Estimates, from a fitted model

For each compound: ML-estimated thermal conductivity [W/(m K)]; ML-estimated melting point T_m [K]; ML-estimated modulus of rigidity [GPa]
Zr6Ag4Pb3Se17, 0.71, 1302, 20.8
Sc0.98Sm0.02BO3 (R-3c), 18.3, 1886, 80
Hf3Ge4Pt3, 3.47, 1799, 66
Si0.8Pb0.2 (Fd-3m), 13.3, 1044, 43.4
FeTe0.94Se0.06, 2.73, 1220, 20.5
TmAlO3 (R-3c), 7.3, 2206, 125
BaCdSiHgTe5, 0.400, 1024, 13.2
Sr2GeO2, 1.76, 1656, 37.7
Ga8SbAs7, 12.5, 1312, 44.1
Na2ZrTeO6, 3.73, 1821, 86
Ba3Se0.12Te3.88O11, 1.30, 1242, 19.8
CdP4O11, 2.26, 1023, 29.8
erbium aluminate, 6.7, 2190, 123
Zr2PdAs2 (P63/mmc), 5.4, 1884, 56
NaFe2As, 3.74, 1178, 30.0
K3TiF7, 1.23, 876, 15.1
Ba0.53Tm0.001Mo1.469O4, 2.38, 1395, 41.1
KSn2H5, 2.44, 420, 9.3
Na3AlCr3As8, 1.92, 1065, 21.9
Ag2TeSe3, 0.431, 704, 10.0
Cd2Ge, 12.1, 711, 25.9
CrAgTe2 (I-42d), 0.70, 1087, 17.2
SrBe2P2 (P-3m1), 9.2, 1906, 58
Na3AlAs2, 1.67, 1084, 15.2